Estimates, from a fitted model

For each compound: ML-estimated energy gap [eV]; ML-estimated optical dielectric constant; ML-estimated thermal conductivity [W/(m K)]
Te0.75S0.25 = 0.83, 17, 1.44
CaZrO0.4S2.6 = 2.37, 7.0, 1.66
Eu3In2P4S16 = 2.44, 4.9, 1.16
Na0.43Cu1.57ZnSnSe4 = 1.15, 8, 1.67
CaTe(GeO3)2 = 3.83, 3.5, 2.51
Ag0.96Cu0.04Br = 2.57, 4.6, 0.60
Sr2NiO6S = 4.07, 3.2, 2.59
InSb0.39As0.61 = 0.13, 13, 7.9
potassium hafnium gallium sulfide (KHf3Ga3S11) = 2.35, 5.5, 1.28
GeSbRu = 0.39, 21, 6.3
iridium aluminum sulfide (Ir6Al32S21) [P31m] = 1.92, 8, 5.2
CuSbTePbO2 = 0.88, 12, 0.79
Sr2As1.09Bi0.91Se5 = 1.16, 11, 0.54
Ag2SnSe2.6S0.4 = 0.94, 9, 0.221
lithium potassium aluminum selenide (LiK2Al3Se6) = 3.58, 4.2, 1.15
CaCd0.5Hg1.5P2 = 0.99, 12, 1.69